Machine-learning estimates for known or invented materials

Within ML-r2SCAN+rVV10, orthorhombic BaSrPrNbO6 [Pca21] (remark: 4f levels left out) is found to have a predicted direct gap Eg^dir of 3.67 eV.